Approximate values from a learned model (not simulated directly).

With ML-HSE, we obtain for NiMg30ZnO32 (P4/mmm) a predicted band gap of 5.52 eV.
Calculations on TlUF5 (P21/c) with ML-DD-r²SCANH with spin-orbit coupling yield a predicted band gap of 4.86 eV.
With ML-HSE, we obtain for NaPb2AlO6 (P21/c) a predicted band gap of 1.98 eV.
With ML-HSE, we obtain for Cs2RbSiF7 (P4/mbm) a predicted band gap of 7.79 eV.
With ML-HSE, we obtain for Li6CaSi6B3P7 (P42mc) a predicted band gap of 1.38 eV.
With ML-HSE, we obtain for Co3SnSi (Pnma) a predicted band gap of 0.00 eV.
Calculations on PbZnF4 (I4/mcm) with ML-HSE yield a predicted band gap of 5.45 eV.
With ML-HSE, we obtain for Cs2RbGdSc2O6 (C2/m) a predicted band gap of 4.42 eV.
Calculations on Cu2GeTe3 (Imm2) with ML-HSE yield a predicted band gap of 0.00 eV.
With ML-DD-RSH-CAM with spin-orbit coupling, we obtain for Ba2Ra2P2Se3S3O21 (P4/nmm) a predicted band gap of 7.18 eV.
Calculations on Cs2Ni2ScS4 (C2/m) with ML-HSE yield a predicted band gap of 1.35 eV.
Calculations on Bi3Th4PaO15 (R3m) with ML-HSE yield a predicted band gap of 3.70 eV.
With ML-HSE, we obtain for K2Cd(SO4)2 (C2) a predicted band gap of 5.92 eV.
Calculations on CaTbAlO4 (Pnma) with ML-HSE (remark: 4f levels left out) yield a predicted band gap of 5.66 eV.
With ML-HSE, we obtain for ReVSiO4F (C2/c) a predicted band gap of 2.50 eV.
Calculations on GdAlTeO6 (P312) with ML-HSE yield a predicted band gap of 5.53 eV.
Calculations on Fr14Li9Eu7TiF48 (P1) with ML-HSE yield a predicted band gap of 3.75 eV.
Calculations on NH4In4IBr4 (P-4) with ML-DD-RSH-CAM with spin-orbit coupling yield a predicted band gap of 2.36 eV.
Calculations on Li3Cd4VS8 (P-4) with ML-HSE yield a predicted band gap of 1.68 eV.
Calculations on Au3GaP7 (Amm2) with ML-HSE yield a predicted band gap of 0.00 eV.
With ML-HSE, we obtain for C11H9AgClN3S (P-1) a predicted band gap of 3.29 eV.
With ML-HSE, we obtain for Y4H8Se8I3Br (C2) a predicted band gap of 3.04 eV.
Calculations on Sn2P2SO7 (P-6) with ML-DD-r²SCANH with spin-orbit coupling yield a predicted band gap of 5.31 eV.
With ML-evGW0, we obtain for Ta3Ge4Ir3Ru (P1) a predicted band gap of 1.17 eV.